Surrogate-model predictions

ML-estimated HSE06 predicts that Se_O–Al_Zn in ZnO has a complex binding energy ((Al_Zn–Se_O)• from Al_Zn• + Se_O×, positive = bound) of -0.19 eV. estimated HSE06 gives Kᵢ–P_Si in 3C-SiC (space group F4̄3m, no. 216) a complex binding energy (EF at the VBM, positive = bound) of -0.51 eV. ML-predicted HSE06 gives B on In's site next to I on P's site in zinc-blende InP (space group F-43m) a complex binding energy ((B_In–I_P)× from B_In× + I_P×, positive = bound) of 0.55 eV. estimated HSE06 predicts that Sc_B–S_As in cubic BAs (space group F4̄3m, no. 216) has a complex binding energy ((S_As–Sc_B)′ from S_As′ + Sc_B×, positive = bound) of 0.97 eV.